Surrogate-model predictions

Calculations on Sc(0001) on BeO(11−20) (wurtzite structure) with ML-estimated r²SCAN+rVV10 (remark: this method failed a lab check: a work of adhesion's change between two substrates) yield a reversible work per unit area to separate the interface into two free surfaces of 1.27 J/m².

Calculations on the V-terminated SrVO3(001)–Ag(111) interface with ML-estimated r²SCAN+rVV10 (remark: this method has passed no lab check, and failed one on pairs that react) yield a reversible work per unit area to separate the interface into two free surfaces of 0.95 J/m².

With ML-estimated r²SCAN+rVV10, we obtain for P4/mmm PdHg(110) on Im-3m Li(110) a work per unit area to separate the interface into two free surfaces of 2.15 J/m².

Calculations on YbIn(111) on a PtIn2(111) substrate with ML-estimated r²SCAN+rVV10 yield a work per unit area to separate the interface into two free surfaces of 1.9 J/m².

Calculations on CdSiAs2(101) on a MnO(100) substrate with ML-estimated r²SCAN+rVV10 yield a work per unit area to separate the interface into two free surfaces of 0.53 J/m².

With ML-estimated r²SCAN+rVV10, we obtain for ZrB12(100) on a HfB12(100) substrate a work per unit area to separate the interface into two free surfaces of 5.72 J/m².

Calculations on cubic TaN(100) on a TbAs(100) substrate with ML-estimated r²SCAN+rVV10 yield a work per unit area to separate the interface into two free surfaces of 1.37 J/m².

With ML-estimated r²SCAN+rVV10, we obtain for Ru(10-11) on an YAlO3(001) substrate (remark: this method failed a lab check: work of separation) a work per unit area to separate the interface into two free surfaces of 1.67 J/m².